Machine-learning estimates, not calculations

Calculations on a tetragonal MnIr(112)/cubic V3Ge(110) stack with estimated r²SCAN+rVV10 yield a W_sep of 5.55 J/m².